Surrogate-model predictions

Q: What does estimated r²SCAN+rVV10 give for hexagonal Pt2B (0001) on cubic TmAu (111)?
A: The work of interfacial separation is 3.6 J m-2.

Q: What does estimated r²SCAN+rVV10 give for rhombohedral PdCoO2 (01-12) on monoclinic Pt6Si5 (001)?
A: The work of interfacial separation is 2.85 J m-2.

Q: What does estimated r²SCAN+rVV10 give for orthorhombic FeAl6 (001) on monoclinic Nb2Se (100)?
A: The work of interfacial separation is 1.93 J m-2.

Task: estimate the estimated r²SCAN+rVV10 result for hexagonal CaIn2P2 (0001) on rhombohedral NaLuS2 (0001).
Answer: work of interfacial separation 0.47 J m-2

Task: estimate the estimated r²SCAN+rVV10 result for cubic Mo3Ga (100) on cubic Nb3Ge (100).
Answer: work of interfacial separation 4.97 J m-2

Q: What does estimated r²SCAN+rVV10 give for bcc Nb (110) on hexagonal WC (11-20)?
A: The work of interfacial separation is 5.03 J m-2.

Task: estimate the estimated r²SCAN+rVV10 result for rhombohedral MoB2 (01-12) on rhombohedral NaHF2 (11-20) (remark: this method failed a lab check: work of separation).
Answer: work of interfacial separation 0.94 J m-2

Task: estimate the estimated r²SCAN+rVV10 result for CuZn(110) on TiSi2(010) (C49 structure) (remark: this method has passed no lab check, and failed one on pairs that react).
Answer: work of separation (WoS) 3.25 J m-2